These calculated values have been blurred a little, so none is exact

Al2O3 in R-3c, interstitial hydrogen diffusion, corundum, charge +1 by approximate r2SCAN → long-range migration barrier (in all three dimensions) 0.77 eV
SiC in F-43m, interstitial tantalum diffusion, 3C, charge +4, unpaired electrons: 1 by approximate r2SCAN → energy barrier for diffusion (excluding formation) (in all three dimensions) 2.18 eV
InP, interstitial N atoms in charge state 0, zinc-blende, unpaired electrons: 1 by approximate r2SCAN (remark: In r2SCAN, at the highest saddle, a mostly filled level lies 0.20 eV above the host's conduction edge, so with that method's gap the defect may not hold this charge there) → migration barrier (in all three dimensions) 1.75 eV
Si3N4 in P63/m, mobile interstitial Zn in the +2 charge state, β-phase by approximate HSE06 (remark: The lowest form's or the saddle's largest moves, in the smaller cell and then in HSE06, add up to over 0.8 Å, so HSE06's value is less sure) → diffusion barrier (along [0 0 1]) 0.05 eV
bixbyite Y2O3, +2 state of Ta_int, unpaired electrons: 3 by approximate r2SCAN (remark: If the spin changes on the way, to 1 unpaired electrons, the barrier in r2SCAN could be as low as 2.12 eV; If the spin changes on the way, to 1 unpaired electrons, the barrier in HSE06 could be as low as 2.26 eV) → migration barrier (in all three dimensions) 2.54 eV
ZrO2 in P21/c, Cr interstitial in charge state +3, monoclinic, unpaired electrons: 3 by approximate r2SCAN → migration enthalpy (along [1 0 1]) 2.23 eV
La2O3 in P-3m1, interstitially diffusing Ge in the 0 charge state, hexagonal by approximate r2SCAN (remark: The lowest form's or the saddle's largest moves, in the smaller cell and then in HSE06, add up to over 0.8 Å, so HSE06's value is less sure) → diffusion barrier (within the (0 0 1) plane) 1.05 eV
SiGe, Sb interstitial in the -1 charge state, ordered zinc-blende by approximate HSE06 → kinetic barrier to long-range diffusion (within the (1 -1 -1) plane) 0.8 eV
zinc-blende AlAs, Ru_i carrying total charge +2 by approximate r2SCAN (remark: At the highest saddle the closed shell isn't the lowest electronic state; If the spin changes on the way, to 2 unpaired electrons, the barrier in r2SCAN in the smaller cell could be as low as 2.23 eV; If the spin changes on the way, to 4 unpaired electrons, the barrier in r2SCAN could be as low as 2.14 eV; If the spin changes on the way, to 4 unpaired electrons, the barrier in HSE06 could be as low as 2.14 eV) → long-range migration barrier (in all three dimensions) 2.56 eV
BN in F-43m, migration of interstitial S, zinc-blende, charge +2, unpaired electrons: 2 by approximate r2SCAN (remark: If the spin changes on the way, to 0 unpaired electrons, the barrier in r2SCAN could be as low as 4.10 eV; If the spin changes on the way, to 0 unpaired electrons, the barrier in HSE06 could be as low as 4.08 eV) → migration barrier (in all three dimensions) 4.76 eV
AlN, -1 state of Sb in interstitial configuration, wurtzite by approximate r2SCAN (remark: r2SCAN's barrier changed by +0.52 eV from the smaller supercell to the larger, so it may not be converged in the cell's size) → diffusion barrier (within the (0 0 1) plane) 2.2 eV
fluorite-type NiSi2, Mg on Ni moving with a neighbouring V_Ni by approximate r2SCAN (remark: In r2SCAN the search met a form with two or more host atoms on other elements' sites, 2.6 eV under the path's top; The r2SCAN search in 96 sites also met a path whose top is at only about 3.5 eV) → migration barrier (in all three dimensions) 4 eV
C in Fd-3m, interstitial H in charge state -1, diamond-cubic by approximate HSE06 → activation energy for migration (in all three dimensions) 2.66 eV
MgO, Zn_i with charge 0, rock-salt by approximate r2SCAN → energy barrier for diffusion (excluding formation) (in all three dimensions) 1.14 eV